Machine-learning estimates, not calculations

Compound & Symmetry & Case & Theory & Remark & Result \\
\hline
wurtzite zinc monoxide & - & Sn at the Zn position neighboring N in an interstitial position & estimated HSE06 & - & binding energy (positive if they attract) (Sn_Zn(+2) + N_i(0) → Sn_Zn–N_i(+2)) 0.18 eV \\
4H-carborundum & - & interstitial vanadium diffusion, 2+ charge state & estimated HSE06 & - & migration barrier 3.15 eV \\
zinc-blende Si$_{0.5}$Ge$_{0.5}$ & - & Be at the Ge position neighboring Ga at the Si position, atomically ordered alloy & ML-estimated HSE06 & - & binding energy (positive if they attract) (Be_Ge(-2) + Ga_Si(-1) + h⁺ → Be_Ge–Ga_Si(-2)) -0.42 eV \\
hexagonal lanthanum(III) oxide & - & Ga at the La position neighboring Hf at the La position & ML-estimated HSE06 & - & binding energy (positive if they attract) (Ga_La(-2) + Hf_La(-1) → Ga_La–Hf_La(-3)) 0.3 eV \\
monoclinic HfO2 & P21/c & F on O's site next to interstitial vanadium (V, which isn't a vacancy) & ML-HSE06 & shallow levels aren't counted & transition level above valence band (+1/0) 4.54 eV \\
diamond cubic Si & Fd-3m & Se on Si's site next to interstitial Cu & surrogate HSE06 & - & binding energy (positive if they attract) (Se_Si(+1) + Cu_i(+1) → Se_Si–Cu_i(+2)) -0.14 eV \\
romarchite (tin(II) oxide) & - & N at the O position neighboring Te at the O position & estimated HSE06 & - & binding energy (positive if they attract) (N_O(-1) + Te_O(0) + 2 h⁺ → N_O–Te_O(+1)) 0.58 eV \\
bixbyite indium sesquioxide & Ia-3 & N at the O position neighboring S at the O position & estimated HSE06 & - & binding energy (positive if they attract) (Fermi level at the host's own trapped hole's level) -3.99 eV \\
zinc-blende ZnS & F-43m & Hf at the Zn position neighboring Cr in an interstitial position & ML-predicted HSE06 & - & binding energy (positive if they attract) (Hf_Zn(0) + Cr_i(0) → Hf_Zn–Cr_i(0)) 0.85 eV \\
alpha-quartz silicon(IV) oxide & - & Sn at the Si position neighboring a missing Si atom & surrogate HSE06 & - & binding energy (positive if they attract) (Fermi level at the conduction band's bottom) -0.25 eV \\
rutile tin(IV) oxide & - & interstitial Zr (Zr$_{\mathrm{i}}$) diffusion, 2+ charge state & estimated r²SCAN & - & migration barrier 1.33 eV \\
orthorhombic disilicon dinitride oxide & - & migration of the Te$_{\mathrm{N}}$–v$_{\mathrm{N}}$ pair, 2- charge state & ML-HSE06 & - & migration barrier 4.96 eV \\
zinc-blende gallium monophosphide & - & interstitial vanadium diffusion, 2+ charge state & ML-estimated r²SCAN & - & migration barrier 1.48 eV \\
Cu2O & Pn-3m & B migration by the interstitial mechanism, cuprite, charge +3 & ML-r²SCAN & - & migration barrier 0.9 eV \\
monoclinic ZrO2 & P21/c & P on O's site next to a vacancy of O & surrogate HSE06 & shallow levels aren't counted & transition level below conduction band (-1/-2) 0.05 eV \\
wurtzite aluminium nitride & P6$_{3}$mc & Mo at the Al position neighboring Sb at the Al position & surrogate HSE06 & shallow levels aren't counted & transition level above valence band (+1/0) 3.58 eV \\
hexagonal germanium oxide & - & Ga at the Ge position neighboring Mg at the Ge position & ML-estimated HSE06 & shallow levels aren't counted & transition level below conduction band (-2/-3) 1.21 eV \\
CdTe & F-43m & N migration by the vacancy mechanism, zinc-blende, on Te's site, paired with a vacancy of Te, charge +2 & ML-estimated r²SCAN & - & migration barrier 1.39 eV \\
alpha-aluminium oxide & - & As at the O position neighboring P at the O position & ML-predicted HSE06 & shallow levels aren't counted & transition level above valence band (0/-2) 4.6 eV \\
zinc-blende gallium monoarsenide & F-43m & Na at the Ga position neighboring Si at the As position & ML-estimated HSE06 & shallow levels aren't counted & transition level above valence band (0/-1) 0.21 eV \\
ceria (cerium(IV) oxide) & - & In at the Ce position neighboring Si at the O position & ML-predicted HSE06 & shallow levels aren't counted & transition level above valence band (-1/-2) 2.85 eV \\
zircon-type ZrSiO$_{4}$ & - & Zn at the Zr position neighboring a missing Si atom & ML-HSE06 & - & binding energy (positive if they attract) (Zn_Zr(-2) + v_Si(0) → Zn_Zr–v_Si(-2)) 0.54 eV \\
wurtzite gallium mononitride & - & Ag at the Ga position neighboring Cl at the N position & estimated HSE06 & - & binding energy (positive if they attract) (between neutral defects) 6.19 eV \\
2H-WSe2 & P63/mmc & Nb on W's site next to Sc on W's site & surrogate HSE06 & shallow levels aren't counted & transition level above valence band (-1/-2) 0.78 eV \\